Machine-learning estimates, not calculations

CuAu3(111)/tetragonal YSi2(001); surrogate r²SCAN+rVV10; ideal work of separation 2.29 J m-2
P63/mmc Nb2GaC(0001) on Pm-3m LaSn3(111); surrogate r²SCAN+rVV10; ideal work of separation 3.15 J m-2
CuSe2(101)/YCuS2(100); surrogate r²SCAN+rVV10 (remark: this method failed a lab check: work of separation); ideal work of separation 0.39 J m-2
TiSi2(010) [Fddd]/Ni(111); surrogate r²SCAN+rVV10; ideal work of separation 3.93 J m-2
film of Au(111) on TiSi-ended Ti5Si3(10−11); surrogate r²SCAN+rVV10 (remark: this method has passed no lab check, and failed one on pairs that react); ideal work of separation 3.09 J m-2
Im-3m Na(111) on P4/mmm CoPt(101); surrogate r²SCAN+rVV10; ideal work of separation 1.76 J m-2
Fm-3m Cs2GeF6(110) on R-3m KSmS2(10-14); surrogate r²SCAN+rVV10; ideal work of separation 0.38 J m-2
P6/mmm LaGa2(10-11) on Fddd TiSi2(001); surrogate r²SCAN+rVV10; ideal work of separation 2.15 J m-2
NbSi2(10-10)/ZrMo2(110); surrogate r²SCAN+rVV10; ideal work of separation 4.98 J m-2
Zr(10-10)/Al(111); surrogate r²SCAN+rVV10; ideal work of separation 3.07 J m-2
TaGe2(0001)/SrAu2O4(110); surrogate r²SCAN+rVV10 (remark: this method failed a lab check: work of separation); ideal work of separation 3.36 J m-2
LaPb3(100)/AlAsO4(01-12); surrogate r²SCAN+rVV10 (remark: this method failed a lab check: work of separation); ideal work of separation 2.01 J m-2